Estimated by a model fitted to DFT

| Formula | Method | Remark | Result |
|---|---|---|---|
| GaSb(110) (F-43m) on CaPtF6(11-20) (R-3) | ML-r²SCAN+rVV10 | - | separation work 0.74 J/m2 |
| Cu(001) on top of SiO2(0001) (quartz type) | ML-r²SCAN+rVV10 | this method failed a lab check: a work of adhesion's change between two substrates | ideal work of separation (W_sep) 0.37 J/m2 |
| RbErS2(10-14) (R-3m) on CuBSe2(110) (I-42d) | ML-r²SCAN+rVV10 | - | separation work 0.42 J/m2 |
| W(110) on HfSi(111) (FeB structure) | ML-r²SCAN+rVV10 | this method has passed no lab check, and failed one on pairs that react | ideal work of separation (W_sep) 4.43 J/m2 |
| Fm-3m Ni(110) on Pnma ScAlO3(100) | ML-r²SCAN+rVV10 | this method failed a lab check: work of separation | separation work 2.03 J/m2 |
| KNbO3(010) (Amm2) on LaTaO4(100) (P2_1/c) | ML-r²SCAN+rVV10 | - | separation work 1.21 J/m2 |
| LaSe(100) (Fm-3m) on MoP(10-10) (P-6m2) | ML-r²SCAN+rVV10 | - | separation work 2.3 J/m2 |
| Fm-3m Pd(100) on P-31m Ta2N(11-2-1) | ML-r²SCAN+rVV10 | - | separation work 4.81 J/m2 |